Estimates from a network trained on simulations.

ML-HSE06 gives F on S's site in Ba5Se4S (Immm) (remark: further charges may be stable) a (1+/0) defect level above the top of the valence band of 2.87 eV.
ML-r2SCAN+rVV10 gives ThOCl (R-3m) a ΔHf of -3.20 eV per atom.
ML-r2SCAN+rVV10 gives K2LiTl4AgCl16 (I-4) a hole effective mass mp* of 11.8 m0.
ML-r2SCAN+U predicts that Ba2NbVO6 (I4/mmm) has a hole effective mass mp* of 5.6 m0.
ML-r2SCAN with HSE06 band edges predicts that Zr3Au on AlGaN2(000-1) (remark: this method failed a lab check) has an n-type Schottky barrier height of 1.24 eV.
ML-r²SCAN gives SiO2/HfO2 (amorphous, oxide dipole layer with Li/Ge = 50/50) (remark: a learned potential made the glass; this method failed a lab check; the HfO2 is largely crystalline) a gate threshold voltage shift of -0.537 V.
ML-r²SCAN predicts that RuSc on amorphous SiO2 (remark: a learned potential made the glass; this method failed a lab check) has a WF_eff of 3.46 eV.
ML-r2SCAN+rVV10 predicts that a stack of two SnSb2Te4 monolayers (remark: this method failed a lab check) has a reversible work of separation per unit interface area of 0.326 J/m^2.
ML-RPBE gives the (100) facet of Ti3GeN (Pm-3m) a ΔE_CO* (RPBE) of -2.63 eV.
ML-r²SCAN gives Sc4MnRu3 (I4/mmm) a predicted energy gap of 0.00 eV.
ML-r²SCAN gives the ZrN/AlGaSb2(001) contact a specific interfacial energy of 1.29 J/m^2.
ML-r2SCAN+rVV10 predicts that the Ni_F + F_Ni antisite pair in YNi3SeF9 (P2_1/c) (charge: 0) has an energy cost of swapping two nearby atoms of 4.13 eV.
an ML model of a dielectric-dependent hybrid with spin–orbit coupling predicts that the PbTiO3/NaxAg1−xTaO3 (x = 0.5) interface (substrate: PbHfO3(001)) (remark: this method failed a lab check) has a CBO (second layer − the first layer) of 0.49 eV.
ML-r2SCAN+rVV10 predicts that Si-Ta-O-N glass (cation ratio Si:Ta = 58:42, N/(N+O) = 0.2) (remark: a learned potential made the glass) has a formation energy of -2.54 eV per atom.
ML-HSE06 with spin–orbit coupling predicts that Al0.25Ga0.75As0.8125P0.1875/In0.5Al0.5P on GaAs(001) (remark: this method failed a lab check) has a VBO (first layer − the second layer) of 0.57 eV.
ML-r2SCAN+rVV10 predicts that MgSi2S5 (P6_3/mmc) has a ΔHf of -0.88 eV per atom.
ML-HSE06 gives O on P's site in BaP8 (P-1) (remark: further charges may be stable) a (1+/0) defect level above the top of the valence band of 0.53 eV.
ML-r2SCAN+rVV10 gives TiBiWOx glass (Ti:Bi:W = 59:28:13) (remark: a learned potential made the glass) a Young modulus of 82 GPa.
ML-r2SCAN+rVV10 gives Ba2Ca9Sn3AsI24Br (Imm2) a predicted energy gap of 1.69 eV.
ML-r²SCAN predicts that Si-Ta-O-N glass (cation ratio Si:Ta = 92:8, N/(N+O) = 0.09) (remark: a learned potential made the glass) has a formation energy of -2.70 eV per atom.
ML-r2SCAN+rVV10 gives Fm-3m CaF2(111) on Pca21 ZrO2(100) (remark: this method failed a lab check) a work of separation (WoS) of 1.48 J/m^2.
ML-r2SCAN+rVV10 predicts that 1L InSe/HfTe2 has an unrelaxed interfacial cleavage energy of 0.26 J/m^2.
ML-r²SCAN predicts that Cu16NiSn3Pt20 (I-4) has a ΔHf of -0.21 eV per atom.
ML-r2SCAN+rVV10 predicts that the (010) facet of ZnSb2 (Pna2_1) has a surface energy per unit area of 0.50 J/m^2.